Calculated results with some random noise added

Task: estimate the approximate HSE06 result for Sn on the In sublattice and Zn occupying one Ga site side by side in CuAu-type InGaAs2 (an ordered alloy).
Answer: binding energy (positive if they attract) (Sn_In(+1) + Zn_Ga(-1) → Sn_In–Zn_Ga(0)) 0.16 eV

Q: What does approximate HSE06 give for a Hf atom occupying a Ge site paired with Hf on the Ge site in α-quartz GeO2 (P3121)?
A: The neutral-state association energy is -0.12 eV.

Q: What does approximate HSE06 give for one F atom in place of a host O atom directly beside one Hf atom in place of a host Al atom in theta-Al2O3?
A: The pair binding energy (F_O(+1) + Hf_Al(-1) → F_O–Hf_Al(0)) is 0.58 eV.

Task: estimate the approximate HSE06 result for the P_Si substitutional defect and substitutional Ge on the Si site on neighbouring sites in 4H-SiC.
Answer: neutral binding energy -0.03 eV